Machine-learning estimates, not calculations

Compound, Functional, Remark, Work of separation [J/m²]
YCrO3(001) on top of OsAs2(010), estimated r2SCAN+rVV10, -, 1.6
ZrSi(010) on top of SrS(100), estimated r2SCAN+rVV10, this method failed a lab check: work of separation, 0.5